Surrogate-model predictions

- ferroelectric orthorhombic HfO2, Li on Hf's site next to a vacancy of O: surrogate HSE06 binding energy evaluated at the conduction band's bottom -0.54 eV
- corundum (Al2O3), P_O-N_i complex: ML-HSE06 energy gain upon P_O(0) + N_i(0) → P_O–N_i(0) 1.95 eV